Estimates for ideal, clean interfaces

ML-estimated r2SCAN+rVV10 gives an Al(111)/YAlO₃(100) stack (remark: this method failed a lab check: a work of adhesion's change between two substrates) a work of separation of 1.1 J/m². ML-estimated r2SCAN+rVV10 gives a hexagonal Pt₂Si₃(0001)/CsCl-type SmRh(111) stack a work of separation of 3.7 J/m². ML-estimated r2SCAN+rVV10 predicts that an orthorhombic InBr(010)/rhombohedral TlBiTe₂(10-14) stack has a work of separation of 0.4 J/m². ML-estimated r2SCAN+rVV10 predicts that an orthorhombic Cu₃Ge(001)/cubic PbS(100) stack (remark: this method failed a lab check: work of separation) has a work of separation of 1.2 J/m². ML-estimated r2SCAN+rVV10 gives a rhombohedral Ni₃S₂(01-12)/cubic ScSe(100) stack a work of separation of 1.8 J/m². ML-estimated r2SCAN+rVV10 predicts that P63/mmc Re(0001) on P-6m2 WC(10-10) has a work of separation of 5.7 J/m². ML-estimated r2SCAN+rVV10 gives a bcc W(110)/cubic ZnSe(111)B stack (remark: this method failed a lab check: work of separation) a work of separation of 2.2 J/m². ML-estimated r2SCAN+rVV10 gives a cubic Yb(100)/hexagonal Nb₅N₆(10-10) stack a work of separation of 3.2 J/m². ML-estimated r2SCAN+rVV10 gives a fcc Ag(100)/hexagonal K₃P(10-10) stack (remark: this method failed a lab check: work of separation) a work of separation of 0.5 J/m². ML-estimated r2SCAN+rVV10 predicts that a bcc Li(110)/C15 PrMg₂(110) stack has a work of separation of 1.3 J/m². ML-estimated r2SCAN+rVV10 gives Im-3m Fe(110) on Pm-3n Mo3Ga(110) a work of separation of 5 J/m². ML-estimated r2SCAN+rVV10 predicts that Fd-3m HfMo2(111) on Fd-3m LaMg2(111) has a work of separation of 3.3 J/m². ML-estimated r2SCAN+rVV10 gives a bcc Cs(110)/tetragonal Ba₄As₂O(001) stack (remark: this method failed a lab check: work of separation) a work of separation of 0.3 J/m². ML-estimated r2SCAN+rVV10 gives a C15 PrMg₂(111)/rhombohedral B₆P(0001) stack (remark: this method failed a lab check: work of separation) a work of separation of 3.3 J/m². ML-estimated r2SCAN+rVV10 gives Pbcm TlF(100) on R-3c Cr2O3(01-12) a work of separation of 0.5 J/m². ML-estimated r2SCAN+rVV10 predicts that I4/mcm Mo5Si3(100) on Pm-3m TbZn(100) has a work of separation of 3.7 J/m². ML-estimated r2SCAN+rVV10 predicts that a cubic CeO₂(111)/orthorhombic Sr₃P₄(010) stack has a work of separation of 0.8 J/m². ML-estimated r2SCAN+rVV10 gives a hexagonal HfB₂(0001)/bcc K(100) stack a work of separation of 1.2 J/m². ML-estimated r2SCAN+rVV10 predicts that Pm-3m LuMg(110) on P-6m2 WC(11-20) has a work of separation of 4.1 J/m². ML-estimated r2SCAN+rVV10 predicts that a cubic Mg₃NF₃(100)/cubic BaF₂(110) stack has a work of separation of 1.1 J/m². ML-estimated r2SCAN+rVV10 predicts that a C15 ZrW₂(111)/cubic LaMg₂(111) stack has a work of separation of 3.4 J/m². ML-estimated r2SCAN+rVV10 gives a CuAu(101)/Ca-terminated CaTiO₃(010) stack (remark: this method failed a lab check: a work of adhesion's change between two substrates) a work of separation of 0.9 J/m². ML-estimated r2SCAN+rVV10 gives a hexagonal NbAu₂(11-20)/orthorhombic ScGe(111) stack a work of separation of 2.8 J/m². ML-estimated r2SCAN+rVV10 predicts that a hexagonal Hf₂S(0001)/antifluorite Na₂O(111) stack (remark: this method failed a lab check: work of separation) has a work of separation of 0.6 J/m². ML-estimated r2SCAN+rVV10 gives a fcc Au(110)/cubic ScF₃(100) stack (remark: this method failed a lab check: work of separation) a work of separation of 0.4 J/m². ML-estimated r2SCAN+rVV10 gives a cubic LaCd(110)/rhombohedral AlF₃(10-14) stack (remark: this method failed a lab check: work of separation) a work of separation of 1 J/m². ML-estimated r2SCAN+rVV10 gives a La(111)/LaGaO₃(120) stack (remark: this method failed a lab check: a work of adhesion's change between two substrates) a work of separation of 2.5 J/m². ML-estimated r2SCAN+rVV10 predicts that a tetragonal Sn(110)/fcc Ni(100) stack has a work of separation of 2.9 J/m². ML-estimated r2SCAN+rVV10 gives Pnma TiB(101) on P63/mmc Lu(0001) a work of separation of 3.6 J/m². ML-estimated r2SCAN+rVV10 predicts that a cubic Nb₃Pt(110)/cubic HoTl(110) stack has a work of separation of 3.4 J/m². ML-estimated r2SCAN+rVV10 predicts that a half-Heusler LiZnN(110)/perovskite SrBiO₃(010) stack has a work of separation of 1.6 J/m². ML-estimated r2SCAN+rVV10 predicts that a tetragonal CuMnAs(001)/monoclinic Ni₃Sn₄(100) stack has a work of separation of 2.9 J/m².